{"formula": "triclinic KGdMo₂O₈", "xc": "ML-r2SCAN+U", "elastic constant (C44) [GPa]": 26.2}
{"formula": "Mo₂Ir₂Pd₃Pt₂", "sg": "Pc", "xc": "ML-r²SCAN", "elastic constant (C44) [GPa]": 120.3}
{"formula": "NaRh₅P₃", "sg": "Pnma", "xc": "ML-r²SCAN", "elastic constant (C44) [GPa]": 68.0}
{"formula": "P₉Mo₄As", "sg": "P6₃/mmc", "xc": "ML-r²SCAN", "elastic constant (C44) [GPa]": 100.9}
{"formula": "Ba₁₆ScSn₆HgBi₁₇", "sg": "Cmmm", "xc": "ML-r2SCAN+rVV10", "elastic constant (C44) [GPa]": 14.0}
{"formula": "TaIrZn", "sg": "P-6m2", "xc": "ML-r²SCAN", "elastic constant (C44) [GPa]": 56.9}
{"formula": "Ce₃V₃Te₁₃", "sg": "Cmmm", "xc": "ML-r2SCAN+rVV10", "elastic constant (C44) [GPa]": 16.4}
{"formula": "BaH₅Mg₄", "sg": "P4/mmm", "xc": "ML-r²SCAN", "elastic constant (C44) [GPa]": 27.3}
{"formula": "V₃W₂", "sg": "C2/m", "xc": "ML-r²SCAN", "elastic constant (C44) [GPa]": 55.9}
{"formula": "MgMn3Se4", "sg": "I-42m", "xc": "ML-r2SCAN+rVV10", "elastic constant (C44) [GPa]": 19.7}
{"formula": "Ti2VInAg2S6", "sg": "P21/m", "xc": "ML-r²SCAN", "elastic constant (C44) [GPa]": 16.9}
{"formula": "BeSeO₃", "sg": "P2₁/c", "xc": "ML-r²SCAN", "elastic constant (C44) [GPa]": 36.2}
{"formula": "Mn₄Ga₂Ge₂N₅", "sg": "C2/m", "xc": "ML-r²SCAN", "elastic constant (C44) [GPa]": 56.5}
{"formula": "RbTiP₂O₇", "sg": "P2₁/c", "xc": "ML-r2SCAN+U", "elastic constant (C44) [GPa]": 39.5}
{"formula": "Al₂MoO₅", "sg": "Pnnm", "xc": "ML-r²SCAN", "elastic constant (C44) [GPa]": 100.2}
{"formula": "Zn2Fe3Sn3Bi3O17", "sg": "P-1", "xc": "ML-r2SCAN+U and HSE06", "elastic constant (C44) [GPa]": 53.9}
{"formula": "La3Ag2Zn2", "sg": "C2/m", "xc": "ML-r²SCAN", "elastic constant (C44) [GPa]": 19.6}
{"formula": "HfZrNb₁₆B₂₄", "sg": "I-4m2", "xc": "ML-r²SCAN", "elastic constant (C44) [GPa]": 229.3}
{"formula": "C₅H₃N₃OS", "sg": "Cc", "xc": "ML-r²SCAN", "elastic constant (C44) [GPa]": 7.0}
{"formula": "Sn6Se2Ru", "sg": "C2/m", "xc": "ML-r2SCAN+rVV10", "elastic constant (C44) [GPa]": 24.8}
{"formula": "Sr₂BiSbO₆", "sg": "P2₁/c", "xc": "ML-r²SCAN", "elastic constant (C44) [GPa]": 67.3}
{"formula": "AgCuSc₂Te₄", "sg": "P-31c", "xc": "ML-r2SCAN+rVV10 and r2SCAN", "elastic constant (C44) [GPa]": 19.6}
{"formula": "W4CrCo6Si", "sg": "P-6", "xc": "ML-r²SCAN", "elastic constant (C44) [GPa]": 152.8}
{"formula": "CoY₄", "sg": "Cm", "xc": "ML-r²SCAN", "elastic constant (C44) [GPa]": 23.9}